## a-Ga0.36Sb0.11Te0.29Se0.24
ML-r²SCAN+rVV10 results
remark: a learned potential made the glass
tensile modulus: 33.0 GPa